Sc6Au5In [Immm], (121) surface by ML-r²SCAN → electron work function 3.59 eV
HfSeS [F-43m] by ML-HSE → formation energy per atom -1.64 eV per atom
Tl4Rb7K4FrCl16 [P23] by ML-r²SCAN+rVV10 → hole effective mass mp* 4.6 m₀
Hg3O2Cl2 [I213] by ML-r²SCAN+rVV10 (remark: without LO-TO splitting) → highest optical phonon frequency at Γ 508 cm⁻¹
Rh3Bi5Y12Sr3 [I-4] by ML-r²SCAN+rVV10 → Drude plasma energy ħΩ_p 1.17 eV
V2Hf2AcRa3O12 [Pn-3m], neutral vacancy on the O sublattice, O-rich by ML-r²SCAN → E_form 5.93 eV
KNbO3/Ba0.5Pb0.5Zr0.5Sn0.5O3 interface, (001) orientation, at the in-plane lattice constant of SrTiO3 by an ML model of a dielectric-dependent hybrid + SOC (remark: this method failed a lab check) → CBO (Ba0.5Pb0.5Zr0.5Sn0.5O3 relative to KNbO3) 1.79 eV
Al12Sr7BaO24Te2(12-32) [R3m] by ML-r²SCAN → surface energy γ 1.23 J/m2
Ga2Mg2SrN4 [Cm] by ML-r²SCANh → static εr 15.0
Tl2GeSe4(100) [C2/m], from the bulk band edges by ML-r²SCAN+rVV10 → valence band maximum below the vacuum level 5.07 eV
Pt4NaSe8 [C2/m] by ML-HSE → formation energy per atom -0.55 eV per atom
In(101)/MgTiO3(10−14) by ML-r²SCAN+rVV10 with HSE06 band edges → n-type Schottky barrier 0.90 eV